Compound; Space group; Method; Static relative permittivity
Ba3Zn8W2O13; Cmcm; ML-DFT (r2SCAN); 17